# A fitted model's guesses for possibly hypothetical materials (not simulated directly)

[ML-r²SCAN with HSE06 band edges] La₂Ta₃O₈Se₂ in Pnnm, missing La atom (VLa), in the growth that favours it most (remark: further charges may be stable): defect formation energy at mid-gap = 0.05 eV